Estimated by a model fitted to DFT

Fm3̄m HfO₂(110) with a P6/mmm NdGa₂(101̄1) overlayer by ML-estimated r2SCAN+rVV10 (remark: this method failed a lab check: work of separation) -> ideal work of separation 1.5 J/m2
I4/mmm NbGa3(101) on Pm-3m TbHg(100) by ML-estimated r2SCAN+rVV10 -> ideal work of separation 3.1 J/m2
Pnma SrGd₂O₄(001) with a F4̄3m LiZnP(110) overlayer by ML-estimated r2SCAN+rVV10 -> ideal work of separation 0.7 J/m2
I4/mmm Ba₂ZrO₄(001) with a P4₂/mnm GeO₂(110) overlayer by ML-estimated r2SCAN+rVV10 -> ideal work of separation 0.9 J/m2
P3̄m1 Cs₂PtC₂(112̄0) with a Pmc2₁ AlGaN₂(010) [wurtzite (10-10)] overlayer by ML-estimated r2SCAN+rVV10 -> ideal work of separation 0.8 J/m2
TiAl-terminated Ti₃AlN(111) (antiperovskite structure)/K(110) interface by ML-estimated r2SCAN+rVV10 (remark: this method has passed no lab check, and failed one on pairs that react) -> ideal work of separation 1 J/m2
Pm-3m BaSnO3(100) on R-3m Bi2Se3(0001) by ML-estimated r2SCAN+rVV10 -> ideal work of separation 0.3 J/m2
P6₃/mmc Na₃As(0001) with a P3̄m1 Sb₂Te(0001) overlayer by ML-estimated r2SCAN+rVV10 (remark: this method failed a lab check: work of separation) -> ideal work of separation 0.4 J/m2